## Mg5Ru2Ge (I4/mcm, tetragonal)
ML-r2SCAN results
heat of formation: -0.13 eV/atom

## Ti4AlZn (P4/mmm)
ML-r2SCAN results
heat of formation: -0.23 eV/atom

## NaIn2NpCl6 (C2/m, monoclinic)
ML-r2SCAN+rVV10 results
heat of formation: -1.77 eV/atom

## CaTi2InSn (P4/nmm, tetragonal)
ML-r2SCAN results
heat of formation: -0.40 eV/atom

## Y3Zr6Sc8N17 (Pm, monoclinic)
ML-r2SCAN results
heat of formation: -2.05 eV/atom

## TlRuOCl4 (C2/m, monoclinic)
ML-r2SCAN+rVV10 results
heat of formation: -0.99 eV/atom

## NdPt4P3 (P4/mmm, tetragonal)
ML-r2SCAN results
heat of formation: -0.82 eV/atom

## KIn2 (Imma, orthorhombic)
ML-r2SCAN+rVV10 results
heat of formation: -0.27 eV/atom

## Al22H29BO4 (P1)
ML-r2SCAN+rVV10 results
heat of formation: -0.37 eV/atom

## Ba4SrGaAl5 (P-6m2, hexagonal)
ML-r2SCAN results
heat of formation: -0.31 eV/atom

## Ti2VGa2 (P4/mbm, tetragonal)
ML-r2SCAN results
heat of formation: -0.44 eV/atom

## Nd3CoAl2O9 (P-3m1, trigonal)
ML-r2SCAN+U results
heat of formation: -3.28 eV/atom

## Nd2Ni2Al (Immm)
ML-r2SCAN results
heat of formation: -0.42 eV/atom

## Ba2Mg3Ni6Ge4 (Cmcm, orthorhombic)
ML-r2SCAN results
heat of formation: -0.37 eV/atom

## Cs7CaTe5F23 (P-1, triclinic)
ML-r2SCANh results
heat of formation: -2.65 eV/atom

## GaB26As27 (F-43m)
ML-optB86b-vdW results
heat of formation: -0.07 eV/atom

## La2AuAl7 (P-4m2, tetragonal)
ML-r2SCAN results
heat of formation: -0.51 eV/atom

## S12Ni3O16 (I4/mmm, tetragonal)
ML-r2SCAN+U results
heat of formation: -0.99 eV/atom

## GaBa (P63/mmc)
ML-r2SCAN results
heat of formation: -0.46 eV/atom

## RbAl2Hf4ZrN8 (R-3m, rhombohedral)
ML-r2SCAN results
heat of formation: -1.66 eV/atom

## K2SiSe3 (P21/c, monoclinic)
ML-r2SCAN+rVV10 results
heat of formation: -1.14 eV/atom

## Zr4CdCuN4 (P-3m1)
ML-r2SCAN results
heat of formation: -1.41 eV/atom

## V3BO6 (Pnma, orthorhombic)
ML-r2SCAN+U results
heat of formation: -2.59 eV/atom

## ordered Sn0.4Ge0.6 (P4mm, tetragonal)
ML-r2SCANh results
heat of formation: 0.10 eV/atom

## Y3AsSe3 (Pm-3m, cubic)
ML-r2SCAN+rVV10 results
heat of formation: -2.03 eV/atom

## ordered Mg0.5Zn0.5As2 (P41, tetragonal)
ML-LAK results
heat of formation: -0.30 eV/atom

## NiMnO2 (Pmna, orthorhombic)
ML-r2SCAN+U results
heat of formation: -1.59 eV/atom

## Lu4Be3O9 (Pnn2, orthorhombic)
ML-r2SCAN results
heat of formation: -3.43 eV/atom

## La6ScTe8 (Fm-3m, cubic)
ML-r2SCAN+rVV10 results
heat of formation: -1.80 eV/atom

## BaCa2P2 (I4/mmm, tetragonal)
ML-r2SCAN results
heat of formation: -1.29 eV/atom

## Ca6Zn5In (Cmmm)
ML-r2SCAN results
heat of formation: -0.29 eV/atom

## Tm3Nb5Te10 (Cmce, orthorhombic)
ML-r2SCAN+rVV10 results
heat of formation: -0.91 eV/atom